Estimates, from a fitted model

For each compound: ML-estimated band gap energy [eV]; ML-estimated bulk modulus [GPa]; ML-estimated thermal conductivity [W m⁻¹ K⁻¹]; ML-estimated Debye temperature [K]
Br2Cl6Rb2SrZr | 4.13 15.8 0.55 167
Bi0.11Sb1.89Te3 | 0.23 36.7 1.20 164
Cu0.22Bi1.7Sb0.3Se3 | 0.67 39.7 0.57 163
Pr0.4Tb0.6MnO3 (Pnma, #62) | 1.25 153 2.37 450
CsPbI1.9Br1.1 | 2.03 13.3 0.249 109
Co0.8Mg0.2Sb2O6 | 2.09 177 10.3 525
Al0.85In0.15As | 2.19 72 13.7 356
Cu2O2RuSe2Sr2 | 1.36 72 1.70 240